| crystal | symmetry | theory | result |
|---|---|---|---|
| trigonal Pt₄Au₅P | No. 164 | ML-r2SCAN meta-GGA | ω_p 5.58 eV |
| trigonal RaZnO₂ | No. 152 | ML-HSE06 hybrid DFT | optical dielectric constant 3.70 |